Compound  Functional  Remark  p-type barrier height [eV]
6H-SiC(000-1) contacted by Zr3Cu4Si2  ML-r²SCAN with HSE06 band edges  this method failed a lab check  1.98
Ti3Pd5 on ZnO(0001)  ML-r²SCAN with HSE06 band edges  this method failed a lab check  3.20
HfN on 4H-SiC(000-1)  ML-r²SCAN with HSE06 band edges  this method failed a lab check  2.03
Er5Si3 on diamond(001)  ML-r²SCAN with HSE06 band edges  this method failed a lab check; 4f levels left out  1.23
GaAs(001) contacted by Hf5Si3  ML-r²SCAN with HSE06 band edges  this method failed a lab check  0.67
SiGe(110) contacted by VZn3  ML-r²SCAN with HSE06 band edges  this method failed a lab check  0.35
4H-SiC(000-1) contacted by ScB2  ML-r²SCAN with HSE06 band edges  this method failed a lab check  2.31
Ge(111) contacted by ScGe  ML-r²SCAN with HSE06 band edges  this method failed a lab check  0.17
PtGa2 on 4H-SiC(000-1)  ML-r²SCAN with HSE06 band edges  this method failed a lab check  1.48
O-terminated diamond(111) contacted by TiCu  ML-r²SCAN with HSE06 band edges  this method failed a lab check  1.98
AlGaN2(000-1) contacted by Ni2Si  ML-r²SCAN with HSE06 band edges  this method failed a lab check  2.51
SiGe(110) contacted by Ni2Ge  ML-r²SCAN with HSE06 band edges  this method failed a lab check  0.36
CuAl on Si(001)  ML-r²SCAN with HSE06 band edges  this method failed a lab check  0.62
Ti3AlC2 on InAs(001)  ML-r²SCAN with HSE06 band edges  this method failed a lab check  0.76
GaN(000-1) contacted by Hf  ML-r²SCAN with HSE06 band edges  this method failed a lab check  2.81
AlGaAs2(110) contacted by YGa6  ML-r²SCAN with HSE06 band edges  this method failed a lab check  0.89
β-Ga2O3(001) contacted by Hf5Ga3  ML-r²SCAN with HSE06 band edges  this method failed a lab check  4.33
GaN(000-1) contacted by Nb3Ga  ML-r²SCAN with HSE06 band edges  this method failed a lab check  2.43
diamond(001) contacted by Zr3Ga2  ML-r²SCAN with HSE06 band edges  this method failed a lab check  1.36
CoAl on Ge(001)  ML-r²SCAN with HSE06 band edges  this method failed a lab check  0.11
3C-SiC(001) contacted by RhTe2  ML-r²SCAN with HSE06 band edges  this method failed a lab check  1.83
YGa6 on Ga2AsSb(110)  ML-r²SCAN with HSE06 band edges  this method failed a lab check  0.32
ScSb on CdZnTe2(001)  ML-r²SCAN with HSE06 band edges  this method failed a lab check  0.92
Ge(001) contacted by ErZn12  ML-r²SCAN with HSE06 band edges  this method failed a lab check; 4f levels left out  0.21
InGaAs2(001) contacted by Zr2Si  ML-r²SCAN with HSE06 band edges  this method failed a lab check  0.64
Si(001) contacted by VIr3, with Au segregation  ML-r²SCAN with HSE06 band edges  this method failed a lab check  0.41
InGaP2(001) contacted by Zr5Pb3  ML-r²SCAN with HSE06 band edges  this method failed a lab check  1.03
3C-SiC(001) contacted by ErZn12  ML-r²SCAN with HSE06 band edges  this method failed a lab check; 4f levels left out  1.73
AlGaN2(10-10) contacted by Re3B  ML-r²SCAN with HSE06 band edges  this method failed a lab check  2.58
diamond(111) contacted by Er5Ga3  ML-r²SCAN with HSE06 band edges  this method failed a lab check; 4f levels left out  1.35
AlSb(110) contacted by Nb3Sn  ML-r²SCAN with HSE06 band edges  this method failed a lab check  0.66
4H-SiC(000-1) contacted by VNi2Ga  ML-r²SCAN with HSE06 band edges  this method failed a lab check  1.88